Estimates, from a fitted model

# ML-estimated Debye temperature θ_D [kelvins]; ML-estimated formation enthalpy [eV per atom]; ML-estimated volume per atom [Å³]
tetragonal BiAsRhO (P4/nmm) = 210 -0.71 18.39
Pd<sub>0.1</sub>Co<sub>0.9</sub> = 420 -0.02 11.62
Si<sub>3</sub>S<sub>4</sub> = 280 -0.65 22.8
hexagonal Fe<sub>2.92</sub>Ge<sub>1.02</sub>Te<sub>1.7</sub>S<sub>0.3</sub> (P6<sub>3</sub>/mmc) = 220 -0.20 18.09
Mo<sub>0.98</sub>Ti<sub>0.02</sub> = 450 -0.03 15.50
Rh<sub>0.01</sub>Co<sub>0.99</sub>As<sub>3</sub> = 410 -0.26 17.26
CoTlHfH<sub>2</sub>O<sub>5</sub> = 290 -1.83 11.96
LaSi<sub>2</sub>Ge<sub>4</sub>Rh = 320 -0.49 19.00
Cd3(B25C4)2 = 1100 -0.10 7.98
ruthenium dinitride = 710 0.26 8.64
Li5Sr2Ge4 = 330 -0.49 20.7
Cr<sub>0.51</sub>Nb<sub>0.49</sub> = 400 0.00 14.95
BaRbAsS<sub>4</sub> = 180 -1.22 28.8
AsNa = 240 -0.40 24.3
Nb<sub>0.9</sub>Ni<sub>0.1</sub> = 300 -0.06 17.36
SrGa0.5Al0.5Ge = 280 -0.56 25.0